amorphous Si61Y31La8 oxynitride with 9% N was studied in an ML model of a learned potential, where its mass density equals 3.67 g/cm³.

Within an ML model of a learned potential, silicon magnesium oxynitride glass (Mg/(Si+Mg) = 0.09, N/(N+O) = 0.2) is found to have a mass density of 2.46 g/cm³.

Within an ML model of a learned potential, Si<sub>0.64</sub>Al<sub>0.27</sub>Ta<sub>0.09</sub>O<sub>1.91</sub> glass is found to have a mass density of 2.76 g/cm³.

Within an ML model of a learned potential, Si<sub>0.8</sub>Sr<sub>0.15</sub>Ti<sub>0.05</sub>O<sub>1.85</sub> glass is found to have a mass density of 2.57 g/cm³.

Within an ML model of a learned potential, silicon aluminum yttrium oxynitride glass (Al/(Si+Al+Y) = 0.14, Y/(Si+Al+Y) = 0.07, N/(N+O) = 0.3) is found to have a mass density of 2.79 g/cm³.

Al<sub>0.04</sub>Ge<sub>0.06</sub>Sb<sub>0.13</sub>Se<sub>0.77</sub> glass was studied in an ML model of a learned potential, where its mass density equals 4.46 g/cm³.

amorphous Al47Si47Y6 oxynitride with 38% N was studied in an ML model of a learned potential, where its mass density equals 3.01 g/cm³.

amorphous Al55Sb45 oxynitride with 29% N was studied in an ML model of a learned potential, where its mass density equals 4.32 g/cm³.

amorphous Si50Ta27La23 oxide was studied in an ML model of a learned potential, where its mass density equals 4.71 g/cm³.

Si<sub>0.24</sub>As<sub>0.34</sub>S<sub>0.42</sub> glass was studied in an ML model of a learned potential, where its mass density equals 2.54 g/cm³.

Al<sub>0.39</sub>Si<sub>0.32</sub>Sr<sub>0.18</sub>Ti<sub>0.11</sub>O<sub>1.63</sub> glass was studied in an ML model of a learned potential, where its mass density equals 3.02 g/cm³.

amorphous La55Si45 oxynitride with 38% N was studied in an ML model of a learned potential, where its mass density equals 5.06 g/cm³.

La<sub>0.61</sub>Si<sub>0.35</sub>Y<sub>0.04</sub>O<sub>1.68</sub> glass was studied in an ML model of a learned potential, where its mass density equals 5.12 g/cm³.

Within an ML model of a learned potential, Ga<sub>0.19</sub>Ge<sub>0.22</sub>As<sub>0.14</sub>S<sub>0.45</sub> glass is found to have a mass density of 3.72 g/cm³.

Within an ML model of a learned potential, silicon titanium oxynitride glass (Ti/(Si+Ti) = 0.45, N/(N+O) = 0.32) is found to have a mass density of 3.28 g/cm³.

Within an ML model of a learned potential, Al<sub>0.44</sub>La<sub>0.26</sub>Sr<sub>0.2</sub>Si<sub>0.1</sub>O<sub>1.45</sub> glass is found to have a mass density of 4.18 g/cm³.

Within an ML model of a learned potential, Ga<sub>0.09</sub>Ge<sub>0.13</sub>Te<sub>0.61</sub>Se<sub>0.17</sub> glass is found to have a mass density of 5.19 g/cm³.

Within an ML model of a learned potential, Sc<sub>0.72</sub>Si<sub>0.28</sub>O<sub>1.64</sub> glass is found to have a mass density of 3.44 g/cm³.

Ga<sub>0.25</sub>Sb<sub>0.07</sub>Te<sub>0.12</sub>S<sub>0.56</sub> glass was studied in an ML model of a learned potential, where its mass density equals 3.78 g/cm³.

amorphous Sb27As14S45Se14 was studied in an ML model of a learned potential, where its mass density equals 4.05 g/cm³.

Si<sub>0.36</sub>Y<sub>0.36</sub>Al<sub>0.28</sub>O<sub>1.68</sub> glass was studied in an ML model of a learned potential, where its mass density equals 3.58 g/cm³.

amorphous Ge28As28S44 was studied in an ML model of a learned potential, where its mass density equals 3.47 g/cm³.

Within an ML model of a learned potential, yttrium gallium tantalum oxynitride glass (Ga/(Y+Ga+Ta) = 0.34, Ta/(Y+Ga+Ta) = 0.3, N/(N+O) = 0.23) is found to have a mass density of 6.01 g/cm³.

Within an ML model of a learned potential, Ge<sub>0.02</sub>Sb<sub>0.13</sub>Te<sub>0.6</sub>Se<sub>0.25</sub> glass is found to have a mass density of 5.55 g/cm³.

Within an ML model of a learned potential, Ge<sub>0.21</sub>Si<sub>0.1</sub>As<sub>0.23</sub>Te<sub>0.42</sub>Se<sub>0.04</sub> glass is found to have a mass density of 4.85 g/cm³.

Within an ML model of a learned potential, Ga<sub>0.34</sub>Sb<sub>0.04</sub>Te<sub>0.37</sub>S<sub>0.25</sub> glass is found to have a mass density of 4.68 g/cm³.

Ge<sub>0.24</sub>As<sub>0.35</sub>Te<sub>0.17</sub>Se<sub>0.24</sub> glass was studied in an ML model of a learned potential, where its mass density equals 4.69 g/cm³.

Si<sub>0.49</sub>Y<sub>0.22</sub>Mg<sub>0.21</sub>La<sub>0.08</sub>O<sub>1.64</sub> glass was studied in an ML model of a learned potential, where its mass density equals 3.56 g/cm³.

Within an ML model of a learned potential, Al<sub>0.65</sub>Y<sub>0.25</sub>Si<sub>0.1</sub>O<sub>1.55</sub> glass is found to have a mass density of 3.51 g/cm³.

glassy Ga<sub>0.54</sub>Au<sub>0.46</sub> was studied in an ML model of a learned potential, where its mass density equals 5.23 g/cm³.

Within an ML model of a learned potential, Al<sub>0.43</sub>La<sub>0.28</sub>Ta<sub>0.23</sub>Si<sub>0.06</sub>O<sub>1.76</sub> glass is found to have a mass density of 5.42 g/cm³.

Within an ML model of a learned potential, Ge<sub>0.02</sub>Si<sub>0.03</sub>As<sub>0.02</sub>Te<sub>0.93</sub> glass is found to have a mass density of 5.68 g/cm³.